ML-r2SCAN meta-GGA predicts that SrAu2ZnSi in I-4m2 has a reflectivity (550 nm) of 64.0 %.